Machine-learning estimates, not calculations

* monoclinic Nb₂Se (100) grown on tetragonal MoSi₂ (001): ML-estimated r2SCAN+rVV10 work of separation per unit area 2.37 J/m^2
* tetragonal Ti₃Ge (110) grown on rhombohedral Ge₄As₂Te₇ (0001): ML-estimated r2SCAN+rVV10 (remark: this method failed a lab check: work of separation) work of separation per unit area 1.75 J/m^2
* W(110) on Pb-ended PbTiO3(100) (tetragonal perovskite structure): ML-estimated r2SCAN+rVV10 (remark: this method failed a lab check: a work of adhesion's change between two substrates) interface separation energy 1.29 J/m^2
* tetragonal WSi₂ (110) grown on cubic ZnSe (111)B: ML-estimated r2SCAN+rVV10 (remark: this method failed a lab check: work of separation) work of separation per unit area 1.21 J/m^2
* Fm-3m PbF2(111) on F-43m CuCl(100): ML-estimated r2SCAN+rVV10 work of separation per unit area 0.48 J/m^2
* cubic TaC (100) grown on tetragonal CdZnTe₂ (100) [zincblende (110)]: ML-estimated r2SCAN+rVV10 (remark: this method failed a lab check: work of separation) work of separation per unit area 0.65 J/m^2
* P4/mmm Ba2Nb5O9(001) on F-43m CuI(110): ML-estimated r2SCAN+rVV10 (remark: this method failed a lab check: work of separation) work of separation per unit area 0.7 J/m^2
* cubic MgPd (110) grown on tetragonal Gd₂BiO₂ (103): ML-estimated r2SCAN+rVV10 work of separation per unit area 1.35 J/m^2
* cubic VRh₃ (100) grown on orthorhombic IrGe (001): ML-estimated r2SCAN+rVV10 work of separation per unit area 4.06 J/m^2
* tetragonal Na₂HgO₂ (001) grown on cubic CdS (110): ML-estimated r2SCAN+rVV10 work of separation per unit area 0.35 J/m^2
* cubic Au (100) grown on tetragonal Ti₅Si₄ (001): ML-estimated r2SCAN+rVV10 work of separation per unit area 3.51 J/m^2
* cubic HfMo₂ (100) grown on orthorhombic PtGe₂ (010): ML-estimated r2SCAN+rVV10 work of separation per unit area 3.69 J/m^2